ML-r²SCAN+U predicts that La₂CaVSe₆ in Pm has a distance to the next valence band of its spin of 0.054 eV.